# Learned estimates of DFT results for materials that may not exist (not calculations)

ScGdO3 (P63/mmc) was studied in ML-r2SCAN meta-GGA, where its effective hole mass equals 1.7 m₀.
Sn2H4SeI3N2 (Pnma, orthorhombic) was studied in ML-r2SCAN+rVV10, where its effective hole mass equals 1.1 m₀.